Learned estimates of DFT results for materials that may not exist (not first-principles results)

cubic HfIrTe in F-43m, No. 216, (111) face by ML-r2SCAN+rVV10 → surface energy σ 0.70 J m⁻²
tetragonal Cr<sub>2</sub>Ta<sub>10</sub>Te<sub>10</sub>V in I4<sub>1</sub>/amd, No. 141, (101) face by ML-r2SCAN+rVV10 → surface energy σ 0.46 J m⁻²
orthorhombic SiY in Cmcm, No. 63, (010) face by ML-DFT-r2SCAN → surface energy σ 1.09 J m⁻²
orthorhombic CuLaSe<sub>2</sub> in Pbcm, No. 57, (001) face by ML-r2SCAN+rVV10 → surface energy σ 0.68 J m⁻²
cubic GaPb<sub>15</sub>Te<sub>16</sub> in Im-3m, No. 229, (211) face by ML-DFT-r2SCAN → surface energy σ 0.25 J m⁻²
hexagonal Fe<sub>12</sub>P<sub>7</sub>Sc<sub>2</sub> in P-6, No. 174, (20-21) face by ML-DFT-r2SCAN → surface energy σ 1.76 J m⁻²
rhombohedral AlCo<sub>2</sub>Mo<sub>2</sub>Ta<sub>5</sub> in R3m, No. 160, (11-26) face by ML-DFT-r2SCAN → surface energy σ 2.88 J m⁻²
tetragonal CuKP<sub>2</sub>S<sub>6</sub> in I4/mcm, No. 140, (101) face by ML-r2SCAN+rVV10 → surface energy σ 0.20 J m⁻²